ML estimates for materials that may not exist:

We ran ML-DFT-r2SCAN on a crystalline NbTaN₂/a-HfO₂ gate stack (remark: a learned potential made the glass) and found that its unrelaxed interfacial separation energy per unit area is 1.46 J m-2.
We ran ML-r²SCAN+U and HSE06 on CoMoTeO6 [P21212] and found that its low-frequency dielectric constant is 15.0.
When La₂RuSn₄ [Amm2] is calculated with ML-DFT-PBEsol, the B_0 is 71 GPa.
When MnPt₄ [P2/m] is calculated with ML-r²SCAN+rVV10, the B_0 is 240 GPa.
When the Cd–S antisite pair in AgCd₂BS₄ [Pmn2₁] (charge: 0) is calculated with ML-r²SCAN+rVV10, the site-exchange energy for two neighboring atoms is 4.83 eV.
When amorphous As₆Ge₃₃Sb₅Te₅₆ is calculated with ML-r²SCAN+D3 (remark: a learned potential made the glass), the energy of formation is 0.06 eV per atom.
When the Ir(100)/1L PbI₂ contact is calculated with ML-r²SCAN+rVV10 with HSE06 band edges (remark: this method failed a lab check), the electron barrier height is 1.03 eV.
We ran ML-DFT-HSE06 on Rb2KCd2F7 [I4/mmm] and found that its estimated energy gap is 5.59 eV.
When Zn₄Te₉W₃O₂₈ [R3] is calculated with ML-DFT-r2SCAN, the B_0 is 47.5 GPa.
We ran ML-r²SCAN+rVV10 with HSE06 band edges on Lu₂O₃(110) contacted by Fe₃C(110) (remark: this method failed a lab check) and found that its electron barrier height is 2.02 eV.
When amorphous Si₀.₂₄C₀.₇₆ (2.486 g/cc) is calculated with ML-r²SCAN+rVV10 (remark: a learned potential made the glass), the formation energy E_f is 0.53 eV per atom.
When a neutral Sb vacancy in Sr12GeAs3Sb4 [P3m1] (Sb-rich) is calculated with ML-DFT-r2SCAN, the formation energy is 3.29 eV.
We ran ML-DFT-r2SCAN on LaPdAu [P-6m2] and found that its plasma frequency is 4.05 eV.
When dilute substitutional Br in C (carbon) [P6₃/mmc] is calculated with ML-r²SCAN+rVV10, the enthalpy of dissolution of the solute from its elemental form is 5.79 eV.
We ran ML-DFT-r2SCAN on TiTa₆Ru₂ [C2/m] and found that its electron-phonon resistivity at 300 K is 15.6 μΩ·cm.
We ran ML-r²SCAN with HSE06's shift on amorphous Se₄₆Te₂₃W₃₁ (remark: a learned potential made the glass; this method failed a lab check) and found that its estimated Tauc gap energy E_T is 1.59 eV.
We ran ML-DFT-r2SCAN on Sc₃CuAg [I4mm] and found that its B_0 is 80 GPa.
When Ba₄TiTa₃O₁₂ [P4/mmm] is calculated with ML-DFT-r2SCAN, the shear modulus of elasticity is 106 GPa.
We ran ML-r²SCAN+rVV10 on Ag2Ga2Ge [Cc] and found that its plasma frequency is 5.12 eV.
We ran ML-DFT-r2SCAN on Sr₂InGe₃ [Pnma] and found that its shear modulus of elasticity is 29.2 GPa.
We ran ML-r²SCAN+rVV10 on amorphous Si62Ta22Mo16 oxide (remark: a learned potential made the glass) and found that its ρ is 3.82 g/cm³.
When the In(001)/1L h-BN contact is calculated with ML-r²SCAN+rVV10 with HSE06 band edges (remark: this method failed a lab check), the electron barrier height is 2.61 eV.
When RuAl(100) grown on InGaO₃(101̄0), lattice match 2 is calculated with ML-r²SCAN+rVV10 (remark: this method failed a lab check), the W_sep is 2.31 J m-2.
We ran ML-DFT-r2SCAN on amorphous Ge₄₈In₂₃S₆Si₂₃ (remark: a learned potential made the glass) and found that its low-frequency dielectric constant is 23.5.
When the (101̄2) facet of TiCrGa [P6̄2c] is calculated with ML-DFT-r2SCAN, the E_surf is 1.92 J m-2.
When a crystalline AuRu/a-ZrO₂ gate stack, with 7 interfacial O atoms per nm² is calculated with ML-DFT-r2SCAN (remark: a learned potential made the glass), the unrelaxed interfacial separation energy per unit area is 2.17 J m-2.
We ran ML-DFT-HSE06 on Mg₂ReO₄(TeO₃) [P2₁] and found that its high-frequency dielectric constant is 3.51.
We ran ML-DFT-r2SCAN on a crystalline WZr/a-HfO₂ gate stack, with 2 interfacial O atoms per nm² (remark: a learned potential made the glass; this method failed a lab check) and found that its effective work function (EWF) is 3.69 eV.
When CoMn2AuO6 [C2/m] is calculated with ML-DFT-HSE06, the high-frequency dielectric constant is 6.27.
We ran ML-DFT-r2SCAN on the (110) surface of Ta7V2Ga3 [P42/mmc] and found that its E_surf is 2.33 J m-2.
When Li₅Lu₃YPt₁₂Be₄₉Zn₂ [Pmm2] is calculated with ML-DFT-r2SCAN, the ΔH_f is -0.51 eV per atom.
We ran an ML model of a dielectric-dependent hybrid + spin-orbit coupling on the β-Al₀.₇₅In₀.₅Ga₀.₇₅O₃/β-(Al₀.₁₂₅Ga₀.₈₇₅)₂O₃ heterojunction, strained to β-In₀.₂₅Ga₁.₇₅O₃ (2̄01) (remark: this method failed a lab check) and found that its E_v(β-Al₀.₇₅In₀.₅Ga₀.₇₅O₃) - E_v(β-Al₀.₂₅Ga₁.₇₅O₃) is 0.20 eV.